Within ML-r2SCAN, Ir2CuAu3 (No. 65) is found to have a formation energy of 0.16 eV/atom.
TiV2Ag2CO10 (P-1) was studied in ML-r2SCAN, where its formation energy equals -1.98 eV/atom.